About these data: all values are estimated by a machine-learned model of the named method and are neither calculated nor measured. Some random noise has been added.

For a system consisting of Rh(001) on SiC(10-10) (4H structure) with O at a dose of 8.6e14 cm^-2 trapped beneath the film (remark: not checked against measurements), the estimated r2SCAN work of separation (relaxed, with the impurity staying on whichever surface gives the lower energy) is 1.9 J/m2.
Estimated r2SCAN interfacial segregation energy (energy at the preferred interface site, taking the semiconductor interior as zero) for In substituting for Si at the boundary between SiGe(110) and a film of Ta (remark: an idealized interface): about -1.6 eV.
In the estimated HSE06 description of interstitial O bound to a vacancy whose nearest neighbours include four Se in Si (Fd-3m), the interstitial binding energy (relative to the existing neutral cluster and a distant neutral interstitial, positive if bound) is 0.9 eV.
Next is the Ni_i defect at the plane of contact between Nb3Ge and Si(111) (remark: an idealized interface), where estimated r2SCAN puts the segregation energy (final minus initial energy as the dopant leaves the semiconductor interior for the best interface site) at about -1.88 eV.
The best-site segregation energy (interface minus semiconductor interior) that estimated r2SCAN assigns to an interface between La (fcc) and Ge(110) containing an interstitial Co atom (remark: an idealized interface) is about -2.25 eV.
We report the estimated HSE06 incremental binding energy (separate cluster and interstitial minus the combined complex, all neutral) for the Cu_i defect attached to a dopant-vacancy complex of composition SbV in germanium as 3.26 eV.
Density functional theory with estimated r2SCAN puts the relaxed work of separation (cost per unit area of detaching the film, with the impurity on the more favourable face) for Os(0001) deposited over 4.6 atoms/nm² of Ti on C-ended tungsten carbide-type WC(0001) (remark: not checked against measurements) at 2.5 J/m².
Turning to CaF2 with the Ca vacancy sitting right next to substitutional vanadium on the Ca site, the estimated HSE06 pair binding energy (energy of the isolated neutral defects minus that of the neutral pair) amounts to about 6.9 eV.
In this work, the binding energy (neutral pair relative to its separate neutral parts, positive if bound) for an added Sc atom on top of the layer and one Ga atom in place of a host Mo atom in adjacent positions in the monolayer MoS2 lattice at the estimated HSE06 level is 4.53 eV.
Based on estimated r2SCAN, the segregation energy per atom (most stable interface position minus a position inside the semiconductor) for Be occupying one Si site placed at the Pd-on-Si(110) interface (remark: an idealized interface) is estimated at about -2.4 eV.
